Estimates from a network trained on simulations for materials that may not exist (not simulated directly).

We ran ML-RPBE on the (01-12) face of GaRu3Mn2 [#164] and found that its adsorption energy of N by RPBE is -1.0 eV.
We ran ML-HSE06 on Mo3O6H [#14] and found that its predicted band gap is 1.3 eV.
We ran ML-RPBE on the (010) surface of Cu2CdSiOS3 [Cm] and found that its adsorption energy of H by RPBE is 0.5 eV.
When TlYO3 [#185] is calculated with ML-r2SCAN, the mean electron mass is 0.4 electron masses.
When cubic YN (100)/orthorhombic PtF4 (010) is calculated with ML-r2SCAN+rVV10 (remark: this method failed a lab check), the work of separation is 2.3 J/m².
When Co4ZrSc3 [#123] is calculated with ML-r2SCAN, the energy of formation is -0.3 eV per atom.
We ran ML-r2SCAN on Ag2Sc5Sr6Ge11 [#123] and found that its plasma frequency is 2.6 eV.
When glassy Fe65P21Ta14 is calculated with ML-r2SCAN (remark: a learned potential made the glass), the density is 9.0 g/cm³.
We ran ML-r2SCAN on Co with Ti in solid solution (800 K) and found that its free energy of segregation to grain boundaries is -0.3 eV.
We ran ML-HSE06 + spin-orbit coupling on the interface of Zn0.9375Mg0.0625S0.25Te0.75 with Ga0.9375Al0.0625Sb on InP(001) (remark: this method failed a lab check) and found that its electron barrier from the first layer into the second is -0.1 eV.
When Fe2MgO4 [#62] is calculated with ML-r2SCAN, quasi-harmonic to first order, the mean linear thermal expansion at 300 K by r2SCAN is 12 10⁻⁶/K.
When the interface of In0.25Al0.125Ga0.625N with AlN on GaN(0001) is calculated with ML-HSE06 + spin-orbit coupling (remark: this method failed a lab check), the electron barrier from the first layer into the second is 1.7 eV.
We ran ML-r2SCAN on FrNaV2O6 [C2/c] and found that its energy of formation is -2.5 eV per atom.
When a Mo3Al/amorphous HfSiO4 gate stack is calculated with ML-r2SCAN (remark: a learned potential made the glass; this method failed a lab check), the effective work function is 4.1 eV.
When 58.2ZnO-26.6In2O3-15.2WO3 glass (mol%) is calculated with ML-r2SCAN with HSE06's shift (remark: a learned potential made the glass; this method failed a lab check), the predicted Tauc gap is 2.8 eV.
We ran ML-r2SCAN on the (111) surface of NbPtGe [Fdd2] and found that its surface energy is 1.6 J/m².